compound, space group, theory, Im ε_inter at ħω = 2 eV
Ca2La3Pt2, "C2/m, no. 12", ML-r²SCAN, 13